Approximate values from a learned model for real and hypothetical materials

With ML-r2SCAN, we obtain for the hexagonal YTa2B6(11-20) surface in P6/mmm a work function φ of 4.0 eV. Calculations on amorphous SiBZnOx (Si:B:Zn = 50:31:19) with ML-r²SCAN+rVV10 (remark: a learned potential made the glass) yield a Young's modulus of elasticity of 49 GPa. Calculations on the N–S antisite pair in cubic Mg4Ta6N12S in I-43m (charge: 0) with ML-r2SCAN yield a formation energy of a pair of neighbouring anti-site defects of 2.7 eV. With ML-r²SCAN with HSE06 band edges, we obtain for V_Sb in trigonal Mg3BiSb in P3m1 (remark: further charges may be stable) a (+/0) thermodynamic transition level above the valence band edge of 0.5 eV. Calculations on orthorhombic Y5NiIn2 in Pbam with ML-r2SCAN yield an estimated electronic band gap of 0.0 eV. Calculations on β-Al1.5In0.25Ga0.25O3/β-In0.5Ga1.5O3 on β-Ga2O3(001) with an ML model of a dielectric-dependent hybrid with spin–orbit coupling (remark: this method failed a lab check) yield a VBO (β-Al1.5In0.25Ga0.25O3 relative to β-In0.5Ga1.5O3) of -0.4 eV. With ML-r2SCAN, we obtain for cubic Ga8As7P in F-43m an ε_∞ (r2SCAN) of 11. Calculations on the (001) surface of Fe38N33 in P-4m2 with ML-r²SCAN+rVV10 yield an E_surf of 1.5 J/m^2. With ML-r²SCAN+rVV10, without spin-orbit coupling, over all directions, we obtain for rhombohedral SrSb2Se4 in R-3m an electron effective mass m* of 0.21 m_e. Calculations on rhombohedral cadmium selenide in R3m with ML-r2SCAN yield a shear modulus of 15 GPa. Calculations on the AcH2 (110) (Fm-3m)/BN (0001) (P6_3/mmc) contact with ML-r²SCAN+rVV10 with HSE06 band edges (remark: this method failed a lab check) yield an n-type SBH of 0.6 eV. Calculations on MgPd6Pt2 in P42/mnm with ML-r2SCAN yield an unscreened plasma frequency of 4.4 eV. With ML-HSE06, we obtain for monoclinic Li5NaCe2(SO4)6 in C2/m an estimated electronic band gap of 4.7 eV. Calculations on KCaF3 in P42/mmc (at 300 K) with ML-r²SCAN+U yield an isotopically pure lattice thermal conductivity of 2.0 W/(m K). With ML-r2SCAN, we obtain for the orthorhombic KZnBiMoO6(100) surface in Pna2_1 an E_surf of 0.4 J/m^2. With ML-r²SCAN+rVV10, we obtain for rhombohedral Ba3Y4O9 in R-3m an electron effective mass m* of 1.0 m_e. With ML-r²SCAN+rVV10, we obtain for monolayer phosphorene on 1T-TaSe2 an ideal work of separation (unrelaxed) of 0.3 J/m^2. With ML-r²SCAN+rVV10, we obtain for 1L-antimonene on a Ga (010) electrode an ideal work of separation (unrelaxed) of 1.0 J/m^2. With ML-r2SCAN, we obtain for Y2Au3Sn2 in R-3m an estimated electronic band gap of 0.0 eV. With ML-r²SCAN+rVV10 on a learned potential's paths, we obtain for Na vacancy hopping in monoclinic Na4MnGe2Se6 in C2 (ion charge: 1, path: the easiest) an E_m of 0.4 eV. Calculations on N_O in monoclinic Al3ZnMoO3F11 in P2_1/m (at the allowed chemical potentials that minimize its formation energy) with ML-r²SCAN with HSE06 band edges (remark: further charges may be stable) yield a defect formation energy at mid-gap of 3.4 eV. Calculations on the cubic Ce4S3(110) surface in I-43d with ML-r2SCAN yield an E_surf of 1.0 J/m^2. Calculations on the LaGaO3/CaSnO3 heterojunction, strained to KTaO3 (001) with an ML model of a dielectric-dependent hybrid with spin–orbit coupling (remark: this method failed a lab check) yield a VBO (LaGaO3 relative to CaSnO3) of 0.8 eV. With ML-r2SCAN, we obtain for triclinic NaRa2CaSn3TaO12 in P1 a compression modulus of 149 GPa. Calculations on cubic Mn2CoAl in F-43m with ML-r2SCAN yield a shear modulus of 95 GPa. Calculations on tetragonal Sc2TiRh4Al in I4/mmm with ML-r2SCAN yield an unscreened plasma frequency of 3.8 eV. With ML-G0W0 with spin-orbit coupling, we obtain for Hf4Zn23B2Pb2O36 in Cmmm an estimated electronic band gap of 3.0 eV. With ML-HSE06, we obtain for O on As's site in As2Te3 in C2/m (remark: further charges may be stable) a (+/0) thermodynamic transition level above the valence band edge of 0.3 eV. Calculations on V_O^× in triclinic Ba6Cu2Si3Te4O24 in P-1 (O-rich) with ML-r2SCAN yield an energy of formation of 1.6 eV. With ML-r2SCAN, we obtain for the triclinic Ca7Ga2O(011) surface in P-1 an E_surf of 0.6 J/m^2. Calculations on In0.5Al0.5As/In0.625Ga0.375As0.5P0.5 on GaAs(001) with ML-HSE06 with spin–orbit coupling (remark: this method failed a lab check) yield a CBO (In0.625Ga0.375As0.5P0.5 relative to In0.5Al0.5As) of -0.3 eV. Calculations on amorphous NbZrOx (Nb:Zr = 52:48) with ML-r²SCAN+rVV10 (remark: a learned potential made the glass) yield a ΔE_form of -3.2 eV per atom.